Estimates for ideal, clean interfaces

crystal & theory & remark & work per unit area to separate the interface into two free surfaces [J m⁻²] \\
\hline
orthorhombic CuTe(001) on a cubic CdTe(100) substrate & surrogate r2SCAN+rVV10 & this method failed a lab check: work of separation & 0.24 \\